| compound | method | remark | predicted band gap energy by the Tauc method [eV] |
|---|---|---|---|
| melt-quenched amorphous HfO2-ZrO2-Bi2O3 (molar ratio 60.7:27:12.4) | ML-r²SCAN with HSE06's shift | a learned potential made the glass; this method failed a lab check | 4.15 |
| amorphous Ta58Al15Nb15La12 oxide | ML-r²SCAN with HSE06's shift | a learned potential made the glass; this method failed a lab check | 4.57 |
| amorphous Hf51Zr40Ge9 oxide | ML-r²SCAN with HSE06's shift | a learned potential made the glass; this method failed a lab check | 5.22 |
| melt-quenched amorphous S54Si27Sb19 | ML-r²SCAN with HSE06's shift | a learned potential made the glass; this method failed a lab check | 1.60 |
| melt-quenched amorphous Y2O3-SiO2-HfO2 (molar ratio 40.8:36.6:22.5) | ML-r²SCAN with HSE06's shift | a learned potential made the glass; this method failed a lab check | 5.82 |
| melt-quenched amorphous La2O3-doped Al2O3 (18 mol% La2O3) | ML-r²SCAN with HSE06's shift | a learned potential made the glass; this method failed a lab check | 6.24 |
| amorphous Sb62Se38 | ML-r²SCAN with HSE06's shift | a learned potential made the glass; this method failed a lab check | 0.48 |
| amorphous Zn74Cu14Sb12 oxide | ML-r²SCAN with HSE06's shift | a learned potential made the glass; this method failed a lab check | 2.36 |